1. Si0.90625Ge0.09375/Si0.71875Ge0.28125 on Ge(110): ML-HSE06 + SOC (remark: this method failed a lab check) VBO (Si0.90625Ge0.09375 relative to Si0.71875Ge0.28125) -0.09 eV
2. KNa7Ba4Mg4(PO4)8 (P1, #1): ML-GGA-PBEsol estimated electronic band gap 4.90 eV
3. barium germanate (C2/c, #15), F incorporated on the O sublattice (F_O), at the allowed chemical potentials that minimize its formation energy: ML-r2SCAN with HSE06 band edges (remark: further charges may be stable) energy of defect formation with the Fermi level at the gap centre 0.59 eV
4. HfNbO3N (Pca21, #29): ML-HSE static relative permittivity 27.6
5. Li4HfTe4 (Pnma): ML-r²SCAN rigidity modulus 6.8 GPa
6. amorphous As18Te8Se34S40: ML-r²SCAN (remark: a learned potential made the glass) ε(0) 9.6
7. SiNiMoO6 (C2, #5): ML-r2SCAN+rVV10 heat of formation -2.14 eV/atom
8. MgTiIr2 (P4/mmm, #123): ML-r²SCAN estimated electronic band gap 0.00 eV
9. Bi3RbNp2Se6 (C2/m, #12): ML-r2SCAN+rVV10 m_h 1.96 m_0
10. P21/c La2SiO5(100) grown on C2/c Nb2O5(111): ML-r2SCAN+rVV10 (remark: this method failed a lab check) separation work 1.18 J m-2
11. MgB2 (I41/amd), B migration by the interstitial mechanism, path: the easiest: ML-r2SCAN on a learned potential's paths migration energy 0.37 eV
12. NiGe/H-terminated diamond(111) stack: ML-r2SCAN with HSE06 band edges (remark: this method failed a lab check) φ_Bn 4.84 eV
13. Li2InAlS4 (I-4, #82): ML-r2SCAN+rVV10 heat of formation -1.30 eV/atom
14. Mg2GaN (R-3m), (0001) surface: ML-BEEF-vdW, on RPBE's structures energy of adsorption E_ad of sulfur at the BEEF-vdW level -2.05 eV
15. Ba3Sc(HoO3)3 (R-3, #148): ML-r²SCAN static relative permittivity 24.0
16. CaBr2F10 (C2/c, #15): ML-r2SCAN+rVV10 m_e* 3.6 m_0